Rough figures, taken from calculations and perturbed at random.

The approximate r2SCAN value of the relative energy E_rel on a lattice site in the 1st atomic plane of Ge (main interface site taken as zero) for substitutional Sb on Ge or Si sites at the Ge/Si0.25Ge0.75(001) interface (1.59 x 10^14 cm^-2) (remark: the alloy is an ordered stand-in) is about 0.01 eV.
Using approximate r2SCAN, we find that the metastable (-/2-) charge transition level above the VBM for Al on Hf's site next to La on Hf's site in monoclinic HfO2 (P21/c) is 0.2 eV.
Next is an AuSn/Ge(001) stack (remark: this method failed its lab check), where approximate r²SCAN with HSE06 band edges puts the Schottky barrier height for holes at about -0.49 eV.
If approximate dielectric-dependent hybrid+SOC is used for the junction between β-AlGaO3 and β-Al0.75In0.25GaO3, strained to β-Ga2O3 (001), the resulting ΔE_c (β-Al0.75In0.25GaO3 relative to β-AlGaO3) is -0.48 eV.
